| crystal | space group | system | functional | result |
|---|---|---|---|---|
| LaNb3O9 (lanthanum niobium oxide) | P2_1/m | (10-1) slab | ML-r2SCAN+rVV10 | E_vac − E_VBM 6.52 eV |
| RbNaAl2Te2Po2 | C2/c | - | ML-r2SCAN+rVV10 | B0 20.3 GPa |
| Al8Ga2PdO16 | P21 | - | ML-r2SCAN, quasi-harmonic to first order | r²SCAN orientation-averaged coefficient of linear thermal expansion at room temperature 4.3 ×10⁻⁶ K⁻¹ |
| Rh(001) on YTaO4(010) (M′-fergusonite structure) | - | - | ML-r2SCAN+rVV10 with HSE06 band edges | n-SBH 1.57 eV |